Within ML-r2SCAN+rVV10, amorphous Sb₆₅Se₂₀Te₁₅ (remark: a learned potential made the glass) is found to have an elastic modulus of 26 GPa.
Within ML-r2SCAN+rVV10, amorphous Hf51Zn49 oxide (remark: a learned potential made the glass) is found to have an elastic modulus of 120 GPa.